## Ta2Ni/gallium arsenide (001) metal-semiconductor junction
ML-r²SCAN results
interfacial energy per unit area (γ_int): 0.78 J/m²

## Sc5Si3 on Ga2AsP(001)
ML-r²SCAN results
interfacial energy per unit area (γ_int): -0.55 J/m²

## Sr5Ge3 on InAlP2(001)
ML-r²SCAN results
interfacial energy per unit area (γ_int): -0.74 J/m²

## titanium diboride/α-Ga2O3(0001) metal-semiconductor junction
ML-r²SCAN results
interfacial energy per unit area (γ_int): -1.33 J/m²

## VIr on CdZnTe2(001)
ML-r²SCAN results
interfacial energy per unit area (γ_int): 1.41 J/m²

## LaPt2/gallium antimonide (001) metal-semiconductor junction
ML-r²SCAN results
interfacial energy per unit area (γ_int): 0.09 J/m²

## ZrZn/indium phosphide (001) metal-semiconductor junction
ML-r²SCAN results
interfacial energy per unit area (γ_int): -0.55 J/m²

## Ta3Sn/germanium(111) metal-semiconductor junction
ML-r²SCAN results
interfacial energy per unit area (γ_int): 0.68 J/m²